# Estimates from a network trained on simulations (not simulated directly)

crystal  symmetry  system  method  remark  result
Na4Y4HfTi7O24  P-6m2  -  ML-HSE06, on the structure from r2SCAN+U  -  ε_∞ 4.29
MgSiNP  Cc  P vacancy  ML-r2SCAN with HSE06 band edges  further charges may be stable  ε(1+/0) − E_v 1.70 eV
Pd15Zn4B  P4/mmm  -  ML-DFT (r2SCAN)  -  ω_p 4.62 eV
melt-quenched amorphous Ti22.7Nb5.1Mg4.7Ta1.4O66.2  -  -  ML-r2SCAN with HSE06's shift  a learned potential made the glass; this method failed a lab check  predicted optical band gap (Tauc) 4.10 eV
Na3AlP2  P21/c  interstitial P  ML-r2SCAN with HSE06 band edges  further charges may be stable  ε(1+/0) − E_v 0.55 eV
Si0.09375Ge0.90625/ZnSe on Si0.75Ge0.25(001)  -  -  ML-HSE06 + SOC  this method failed a lab check  conduction band offset of the second layer with respect to the first layer -0.03 eV
Al31VO48  R3  -  ML-hybrid DFT (HSE06)  -  predicted band gap 3.61 eV
KAg7U2O10  P1  -  ML-DFT (r2SCAN)  -  predicted band gap 1.27 eV
Ni7Ag7W12  I4  -  ML-DFT (r2SCAN)  -  bulk elastic modulus 207 GPa
melt-quenched amorphous carbon-tellurium (94 at.% C and 6 at.% Te, mass density 3.311 g cm⁻³)  -  -  ML-r2SCAN+rVV10  a learned potential made the glass  formation energy per atom (E_form) 0.57 eV/atom
C5H22B11NSn  P-1  -  ML-r2SCAN+rVV10  -  m_e* 5.4 m_0
melt-quenched amorphous hafnium-silicon-selenium (24 at.% Hf, 31 at.% Si and 45 at.% Se)  -  -  ML-r2SCAN+rVV10  a learned potential made the glass  mass density 6.21 g cm⁻³
cubic RuAl(100) contact to rock-salt LiH(100)  -  -  ML-r2SCAN+rVV10 with HSE06 band edges  this method failed a lab check  n-type SBH 0.79 eV
SrVO3  R-3  (20-25) face, from the bulk band edges  ML-DFT (r2SCAN)  -  ionization potential (IP) 3.93 eV
KAs4O6At  P6/mmm  O vacancy  ML-hybrid DFT (HSE06)  further charges may be stable  ε(1+/0) − E_v 0.92 eV
I-4 InPS4(100) on I-42m V3S(110)  -  -  ML-r2SCAN+rVV10  this method failed a lab check  ideal work of separation 1.88 J m-2